We used a machine-learned model to estimate what the named method would give for every value below; these are not calculations or measurements. Some random noise has been added.

Within ML-r2SCAN, the segregation energy (dopant energy at the best interface site minus that inside the semiconductor) for Ga occupying one Si site at the boundary between Si(110) and a film of Pt (remark: an idealized interface) comes to -1.2 eV.
Based on ML-r2SCAN, the interfacial segregation energy for B at a site normally held by Ge at the interface that Ge(110) forms with Co (remark: an idealized interface) is estimated at -1.2 eV.
The ML-r2SCAN value of the segregation energy (dopant energy at the best interface site minus that inside the semiconductor) for a single Sn atom replacing Si located at the Si(001)/Sc3Si5 boundary (remark: an idealized interface) is about -0.40 eV.
Estimated bulk-to-interface segregation energy for the Na interstitial where Cu3Se2 (relaxed from COD 9009856) meets Si(001) (remark: an idealized interface) (ML-r2SCAN): about -2.76 eV.
The ML-r2SCAN prediction for the best-site segregation energy of a single F interstitial where Rh2Si (Co2Si type) meets Si(111) (remark: an idealized interface) is -1.2 eV.
The ML-r2SCAN result for the dopant segregation energy (positive if the dopant prefers the semiconductor interior to every interface site) of Pt at an interstitial site at the buried interface of HfGe2-covered Si(001) (remark: an idealized interface) is -1.6 eV.
Note on the Y/Ge(111) interface with the Ru_i defect (remark: an idealized interface): best-site segregation energy (interface minus semiconductor interior) with ML-r2SCAN is about -2.06 eV.
For the segregation energy (negative when the best interface site is more stable than a site inside the semiconductor) of the amorphous Ta0.7La0.3O2.2/Si(001) interface with an extra Sc atom between lattice sites (remark: an idealized interface; a learned potential made the glass), ML-r2SCAN yields about -4.4 eV.
If you need the dopant segregation energy (best interface site relative to the semiconductor interior, negative if the interface is preferred) for a single Cu interstitial at the buried interface of VSi2 (CrSi2 type)-covered Si(110) (remark: an idealized interface), ML-r2SCAN gives about -1.8 eV.
ML-r2SCAN | one Zr atom in an interstitial position where Al meets SiGe(110) (remark: an idealized interface) | best-site segregation energy | about -1.9 eV
In the ML-r2SCAN description of Ti at an interstitial site located at the Ge(111)/Pd2Ge boundary (remark: an idealized interface), the interface segregation energy is -2.61 eV.
Question: For the amorphous Ta0.7La0.3O2.2/Si(001) heterointerface hosting the Cl interstitial (remark: an idealized interface; a learned potential made the glass), what is the segregation energy in ML-r2SCAN? Answer: -4.69 eV.
